Estimates for ideal, clean interfaces

Task: estimate the surrogate r2SCAN+rVV10 result for Co₂FeAl(111)/Rb₂HgO₂(001) (remark: this method failed a lab check: work of separation).
Answer: work of separation per unit area 0.2 J/m^2

Task: estimate the surrogate r2SCAN+rVV10 result for the Li₂O(111)–Bi(0001) interface (remark: this method failed a lab check: a work of adhesion's change between two substrates).
Answer: interface separation energy 0.3 J/m^2

Q: What does surrogate r2SCAN+rVV10 give for V₂O₅(001)/Rb₂PbCl₆(111)?
A: The work of separation per unit area is 0.2 J/m^2.

Q: What does surrogate r2SCAN+rVV10 give for LaH₂(111)/Ni₃Sn₄(001)?
A: The work of separation per unit area is 1.7 J/m^2.